Estimated by a model fitted to DFT

* low quartz (SiO2), nearest-neighbor pair of a N atom occupying an O site and substitutional Cd on the Si sublattice: surrogate HSE06 (remark: shallow levels aren't counted) -2/-3 level below the conduction band minimum 2.07 eV
* 4H-SiC (P63mc), B_C-Na_i complex: surrogate HSE06 (remark: shallow levels aren't counted) transition level below conduction band (+1/0) 2.93 eV
* bixbyite In2O3, Si_O substitution beside Ge in place of one In atom: ML-estimated HSE06 (remark: shallow levels aren't counted) transition level below conduction band (+1/0) 0.44 eV
* α-Al2O3 (R-3c), single O interstitial paired with Ta on the Al sublattice at nearest-neighbour distance: ML-estimated HSE06 (remark: shallow levels aren't counted) -1/-2 level below the conduction band minimum 1.21 eV